Estimated by a model fitted to DFT

the iridium (111)/ditantalum silicide (112) interface was studied in ML-estimated r2SCAN+rVV10 (remark: this method has passed no lab check, and failed one on pairs that react), where its work of separation (WoS) equals 5.09 J/m². P63/mcm Zr5Si3(10-10) on I4/mcm Cr5B3(101) was studied in ML-estimated r2SCAN+rVV10, where its work of interfacial separation equals 4.64 J/m². Within ML-estimated r2SCAN+rVV10, a film of NaCl-type neodymium monotelluride (100) on L12 trinickel silicide (100) is found to have a work of interfacial separation of 2.57 J/m². Within ML-estimated r2SCAN+rVV10, a film of tetragonal niobium phosphide (001) on face-centered cubic nickel (111) is found to have a work of interfacial separation of 4.56 J/m². Within ML-estimated r2SCAN+rVV10, a film of tetragonal BaNb$_7$O$_9$ (001) on hexagonal vanadium aluminum carbide (10$\bar{1}$0) is found to have a work of interfacial separation of 1.24 J/m². a film of L21 Co$_2$MnGe (100) on CuAu-type NbIr (101) was studied in ML-estimated r2SCAN+rVV10, where its work of interfacial separation equals 4.72 J/m². Within ML-estimated r2SCAN+rVV10, a film of body-centered cubic lithium (100) on rhombohedral RbSmO$_2$ (10$\bar{1}$1) (remark: this method failed a lab check: work of separation) is found to have a work of interfacial separation of 0.62 J/m². Within ML-estimated r2SCAN+rVV10, a film of MAX-phase V$_2$GaC (10$\bar{1}$0) on cubic thorium(IV) phosphide (110) (remark: this method failed a lab check: work of separation) is found to have a work of interfacial separation of 1.49 J/m². Within ML-estimated r2SCAN+rVV10, Ccce AuSn4(010) on P-3m1 Ta2C(10-10) is found to have a work of interfacial separation of 3.06 J/m². Within ML-estimated r2SCAN+rVV10, a film of face-centered cubic actinium (110) on tetragonal Pt$_3$Ge (112) is found to have a work of interfacial separation of 3.94 J/m². Within ML-estimated r2SCAN+rVV10, the hafnium (0001)/Pb-ended lead titanate (100) interface (remark: this method failed a lab check: a work of adhesion's change between two substrates) is found to have a work of separation (WoS) of 1.82 J/m². Within ML-estimated r2SCAN+rVV10, P6/mmm LaCu2(10-11) on C2/m Nb6C5(110) is found to have a work of interfacial separation of 2.9 J/m². Within ML-estimated r2SCAN+rVV10, a film of orthorhombic YGe (111) on hexagonal Pd$_2$Ge (10$\bar{1}$0) is found to have a work of interfacial separation of 2.61 J/m². Within ML-estimated r2SCAN+rVV10, Pm-3m TiRu(111) on Fd-3m Si(111) (remark: this method failed a lab check: work of separation) is found to have a work of interfacial separation of 4.5 J/m². Within ML-estimated r2SCAN+rVV10, the lanthanum (111)/magnesium fluoride (100) interface (remark: this method failed a lab check: a work of adhesion's change between two substrates) is found to have a work of separation (WoS) of 0.57 J/m². Within ML-estimated r2SCAN+rVV10, a film of cubic Laves phase LuIr$_2$ (111) on orthorhombic ZrPtGe (001) is found to have a work of interfacial separation of 3.86 J/m². Within ML-estimated r2SCAN+rVV10, a film of orthorhombic platinum silicide (011) on hexagonal palladium monotelluride (10$\bar{1}$0) is found to have a work of interfacial separation of 1.58 J/m². P63/mmc Pt2B(0001) on Pm-3m ThRh3(111) was studied in ML-estimated r2SCAN+rVV10, where its work of interfacial separation equals 3.86 J/m². Within ML-estimated r2SCAN+rVV10, a film of rhombohedral RbLuSe$_2$ (0001) on orthorhombic inverse perovskite Sr$_3$SiO (100) is found to have a work of interfacial separation of 0.73 J/m². Within ML-estimated r2SCAN+rVV10, a film of titanium disilicide (001) (Cmcm) on tetragonal manganese(II) fluoride (110) (remark: this method failed a lab check: work of separation) is found to have a work of interfacial separation of 0.89 J/m². Im-3m Nb(110) on C2/m In2Si2O7(110) was studied in ML-estimated r2SCAN+rVV10 (remark: this method failed a lab check: work of separation), where its work of interfacial separation equals 2.81 J/m². Fm-3m ErSb(100) on Cmc21 K2S3(110) was studied in ML-estimated r2SCAN+rVV10 (remark: this method failed a lab check: work of separation), where its work of interfacial separation equals 0.45 J/m². I4/mcm W5Si3(100) on I41/amd YVO4(110) was studied in ML-estimated r2SCAN+rVV10 (remark: this method failed a lab check: work of separation), where its work of interfacial separation equals 1.24 J/m². P6/mmm TiB2(10-12) on I4/mmm NbPd3(001) was studied in ML-estimated r2SCAN+rVV10, where its work of interfacial separation equals 4.45 J/m². Within ML-estimated r2SCAN+rVV10, a film of orthorhombic Ti$_9$Se$_2$ (100) on face-centered cubic gold (110) is found to have a work of interfacial separation of 3.97 J/m². Within ML-estimated r2SCAN+rVV10, R-3c LaCuO3(11-20) on P63/mcm Hf5Ge3(10-10) is found to have a work of interfacial separation of 6.35 J/m². Within ML-estimated r2SCAN+rVV10, the palladium (111)/calcium molybdate (112) interface (remark: this method failed a lab check: a work of adhesion's change between two substrates) is found to have a work of separation (WoS) of 0.81 J/m². a film of monoclinic titanium monoxide (20$\bar{1}$) on MAX-phase Zr$_2$InN (0001) was studied in ML-estimated r2SCAN+rVV10, where its work of interfacial separation equals 2.79 J/m². Within ML-estimated r2SCAN+rVV10, a film of anti-Ruddlesden-Popper Na$_4$OI$_2$ (001) on tetragonal tin(IV) fluoride (001) is found to have a work of interfacial separation of 0.2 J/m². a film of B2 thorium monotelluride (110) on cubic lithium iodide (100) was studied in ML-estimated r2SCAN+rVV10 (remark: this method failed a lab check: work of separation), where its work of interfacial separation equals 0.57 J/m². Within ML-estimated r2SCAN+rVV10, a film of B2 TmTl (110) on orthorhombic V$_6$Si$_5$ (011) is found to have a work of interfacial separation of 2.47 J/m². a film of tetragonal Ti$_5$Se$_4$ (100) on cubic germanium (111) was studied in ML-estimated r2SCAN+rVV10 (remark: this method failed a lab check: work of separation), where its work of interfacial separation equals 1.03 J/m².